ML-r2SCAN+rVV10 with HSE06 band edges predicts that 1L-InSe/TiSe2 (remark: this method failed a lab check) has an electron barrier of 1.34 eV.
ML-r2SCAN+rVV10 with HSE06 band edges predicts that 1L-WS2/Bi(0001) (remark: this method failed a lab check) has an electron barrier of 0.31 eV.
ML-r2SCAN+rVV10 with HSE06 band edges gives 1L-MoSi2N4/Zn(0001) (remark: this method failed a lab check) an electron barrier of 0.35 eV.
ML-r2SCAN+rVV10 with HSE06 band edges gives monolayer ZrS3 on Ru(10-11) (remark: this method failed a lab check) an electron barrier of 0.12 eV.